At the ML-r2SCAN+rVV10 level, a cubic FeNi3 (100)/cubic V3Ge (100) stack (remark: this method failed a lab check) shows a work of separation of 4.73 J/m2.